LaIr3B (lanthanum iridium boride) (space group Pm-3m)
functional: ML-r²SCAN
400–700 nm absorption cross section per volume of a sphere in water in the small-particle limit: 9.1 μm²/μm³

TiRuRhGa (space group Pm)
functional: ML-r²SCAN
400–700 nm absorption cross section per volume of a sphere in water in the small-particle limit: 7.22 μm²/μm³

Mg4CuSbPt12 (space group P4/mmm)
functional: ML-r²SCAN
400–700 nm absorption cross section per volume of a sphere in water in the small-particle limit: 14.2 μm²/μm³

Ti-W-Mo-Bi compound Ti4WMoBi2 (space group R-3m)
functional: ML-r²SCAN
400–700 nm absorption cross section per volume of a sphere in water in the small-particle limit: 9.3 μm²/μm³

Sr2PdBi (space group P4/mmm)
functional: ML-r2SCAN+rVV10
400–700 nm absorption cross section per volume of a sphere in water in the small-particle limit: 27.5 μm²/μm³

La2MgAg (space group P4/mmm)
functional: ML-r²SCAN
400–700 nm absorption cross section per volume of a sphere in water in the small-particle limit: 23.7 μm²/μm³

Sc3AlN2 (scandium aluminum nitride) (space group P6_3/mmc)
functional: ML-r²SCAN
400–700 nm absorption cross section per volume of a sphere in water in the small-particle limit: 24.0 μm²/μm³

Fe3Pt4Cu (space group P4/mmm)
functional: ML-r²SCAN
400–700 nm absorption cross section per volume of a sphere in water in the small-particle limit: 11.4 μm²/μm³